# Output of a DFT surrogate for real and hypothetical materials (not simulated directly)

IrRh4Fe2B4 (Pmma)
functional: ML-r2SCAN
reflectance (650 nm): 56.4 %

Al5Rh6Y (Cmmm)
functional: ML-r2SCAN
reflectance (650 nm): 48.4 %

Ni2TeS3 (P4332)
functional: ML-r²SCAN+rVV10
reflectance (650 nm): 50.7 %

Ni9Co4Zn2Ca3 (P6/mmm)
functional: ML-r2SCAN
reflectance (650 nm): 63.0 %

Bi2Ag2Ba (I4/mmm)
functional: ML-r²SCAN+rVV10
reflectance (650 nm): 46.5 %

Au8MgHf2 (P4/mmm)
functional: ML-r2SCAN
reflectance (650 nm): 57.9 %

Al10BeMgSe16 (P4/mmm)
functional: ML-r2SCAN
reflectance (650 nm): 14.6 %

AlHf2 (P63/mmc)
functional: ML-r2SCAN
reflectance (650 nm): 49.5 %

Pd4VNi5 (P4/mmm)
functional: ML-r2SCAN
reflectance (650 nm): 72.2 %

Ti5Cu8Al3 (Pm-3m)
functional: ML-r2SCAN
reflectance (650 nm): 48.3 %

Ba3Co2Ge4 (C2/m)
functional: ML-r2SCAN
reflectance (650 nm): 42.1 %

Sn2Hf4Ca4Sb2Se12O (I4/mmm)
functional: ML-r2SCAN
reflectance (650 nm): 37.0 %

Sc3Mn2In4 (F-43m)
functional: ML-r2SCAN
reflectance (650 nm): 52.1 %

Cu9Sc4Mg4Si (Im-3m)
functional: ML-r2SCAN
reflectance (650 nm): 60.4 %

Zn3RhSr2Ge4 (P-4m2)
functional: ML-r2SCAN
reflectance (650 nm): 56.5 %

InPtRu2Zn4 (R-3m)
functional: ML-r2SCAN
reflectance (650 nm): 54.7 %

Bi3Pd4PtLa2 (Imma)
functional: ML-r2SCAN
reflectance (650 nm): 50.5 %

Nb4GaTe8 (F-43m)
functional: ML-r2SCAN
reflectance (650 nm): 38.3 %

Rh6TiMg5 (Immm)
functional: ML-r2SCAN
reflectance (650 nm): 54.9 %

BiZn2Rh5Ca2 (P4/mbm)
functional: ML-r2SCAN
reflectance (650 nm): 55.8 %

In12AgSr4 (Im-3m)
functional: ML-r2SCAN
reflectance (650 nm): 78.3 %

Ru19Sc5P12 (P-62m)
functional: ML-r2SCAN
reflectance (650 nm): 53.6 %

Ba2Sc4Al6Cu2Sn (Pmmm)
functional: ML-r2SCAN
reflectance (650 nm): 54.5 %

Pd8Sn10Ag12Sr5 (P-4m2)
functional: ML-r2SCAN
reflectance (650 nm): 71.8 %

AlNiMo (Imm2)
functional: ML-r2SCAN
reflectance (650 nm): 56.0 %

Y4SbRhS2 (P2/m)
functional: ML-r2SCAN
reflectance (650 nm): 33.0 %

In3Pd2Ba (P6/mmm)
functional: ML-r2SCAN
reflectance (650 nm): 68.0 %

MoSc4N5 (I4/m)
functional: ML-r2SCAN
reflectance (650 nm): 39.6 %

Ga3Rh7 (P63mc)
functional: ML-r2SCAN
reflectance (650 nm): 66.5 %

AgRhZn (P-3m1)
functional: ML-r2SCAN
reflectance (650 nm): 61.2 %

Hf3W (P21/m)
functional: ML-r2SCAN
reflectance (650 nm): 52.8 %

SrNiIr2Ag4 (R-3m)
functional: ML-r2SCAN
reflectance (650 nm): 57.8 %